Machine-learning estimates, not calculations

formula & method & remark & W$_{sep}$ [J/m2] \\
\hline
cubic Ag(111) on a cubic MgCu$_{2}$(100) substrate & estimated r2SCAN+rVV10 & - & 2.26 \\
tetragonal Fe$_{2}$B(101) on a trigonal BeF$_{2}$(10$\bar{1}$0) substrate & estimated r2SCAN+rVV10 & this method failed a lab check: work of separation & 0.67 \\
cubic Ir(111) on a tetragonal AgInSe$_{2}$(101) substrate & estimated r2SCAN+rVV10 & this method failed a lab check: work of separation & 2.18 \\
orthorhombic Ir$_{2}$Si(100) on a cubic ScSe(100) substrate & estimated r2SCAN+rVV10 & - & 3.28 \\
cubic LaH$_{2}$(111) on a tetragonal ZrH$_{2}$(112) substrate & estimated r2SCAN+rVV10 & - & 1.72 \\
cubic BaMoO$_{3}$(100) on a cubic CdO(100) substrate & estimated r2SCAN+rVV10 & this method failed a lab check: work of separation & 1.77 \\
cubic Rh(100) on a cubic TiRu(100) substrate & estimated r2SCAN+rVV10 & - & 6.04 \\
P63/mmc PtSn(10-10) on I41md NbP(001) & estimated r2SCAN+rVV10 & - & 2.91 \\
hexagonal YGa$_{2}$(0001) on a hexagonal Pd$_{2}$Si(0001) substrate & estimated r2SCAN+rVV10 & - & 2.87 \\
Pm-3m Ti3AlC(100) on I4/mcm Co2B(110) & estimated r2SCAN+rVV10 & - & 4.51 \\
rhombohedral RbLuSe2(0001) deposited on cubic Cs2PtCl6(111) & estimated r2SCAN+rVV10 & - & 0.38 \\
orthorhombic InI(010) on a cubic C(110) substrate & estimated r2SCAN+rVV10 & - & 0.92 \\
cubic BaSnO$_{3}$(110) on a tetragonal MnF$_{2}$(100) substrate & estimated r2SCAN+rVV10 & - & 1.51 \\
tetragonal MgSiAs$_{2}$(001) on a tetragonal LaOF(001) substrate & estimated r2SCAN+rVV10 & - & 1.37 \\
hexagonal YGa$_{2}$(0001) on a tetragonal SrCu$_{2}$O$_{2}$(100) substrate & estimated r2SCAN+rVV10 & this method failed a lab check: work of separation & 2.11 \\
monoclinic TaS$_{3}$(10$\bar{1}$) on a hexagonal Zr$_{2}$InN(10$\bar{1}$0) substrate & estimated r2SCAN+rVV10 & - & 1.48 \\
cubic Sc$_{3}$InN(111) on a hexagonal ZnO(10$\bar{1}$0) substrate & estimated r2SCAN+rVV10 & this method failed a lab check: work of separation & 2.78 \\
Pm-3m SmRh(110) on F-43m GaN(110) & estimated r2SCAN+rVV10 & this method failed a lab check: work of separation & 2.5 \\
Pm-3m YPd3(100) on F-43m CdS(110) & estimated r2SCAN+rVV10 & this method failed a lab check: work of separation & 1.84 \\
hexagonal ZrNi$_{3}$(10$\bar{1}$0) on a hexagonal Er(10$\bar{1}$1) substrate & estimated r2SCAN+rVV10 & - & 3.82 \\
cubic ThRh$_{3}$(100) on a rhombohedral NiS(11$\bar{2}$0) substrate & estimated r2SCAN+rVV10 & - & 3.27 \\
cubic InTe(100) on a TiO$_{2}$(100) [P4$_{2}$/mnm] substrate & estimated r2SCAN+rVV10 & this method failed a lab check: work of separation & 0.53 \\
cubic Mo(100) on an orthorhombic ZrSi(111) substrate & estimated r2SCAN+rVV10 & - & 4.05 \\
cubic BN(110) on a rhombohedral KDyS$_{2}$(0001) substrate & estimated r2SCAN+rVV10 & - & 0.33 \\
cubic NaCl(100) on an orthorhombic CaSnO$_{3}$(001) substrate & estimated r2SCAN+rVV10 & - & 0.53 \\
Pm-3m NdCd(111) on P63mc BeO(0001)B & estimated r2SCAN+rVV10 & this method failed a lab check: work of separation & 2.22 \\
cubic NbIr$_{3}$(110) on a rhombohedral RbNdO$_{2}$(10$\bar{1}$4) substrate & estimated r2SCAN+rVV10 & this method failed a lab check: work of separation & 1.49 \\
trigonal Sc$_{2}$C(01$\bar{1}$1) on a cubic PrMg$_{2}$(110) substrate & estimated r2SCAN+rVV10 & - & 1.84 \\
tetragonal MnIr(112) on a trigonal HfSe$_{2}$(0001) substrate & estimated r2SCAN+rVV10 & this method failed a lab check: work of separation & 1.12 \\
cubic TbHg(111) on a tetragonal Cu$_{2}$CdSnTe$_{4}$(001) substrate & estimated r2SCAN+rVV10 & this method failed a lab check: work of separation & 2.25 \\
cubic MgO(100) on a rhombohedral CuGaO$_{2}$(11$\bar{2}$0) substrate & estimated r2SCAN+rVV10 & - & 0.86 \\
Fm-3m Pd(111) on Pm-3m TbZn(110) & estimated r2SCAN+rVV10 & - & 4.05 \\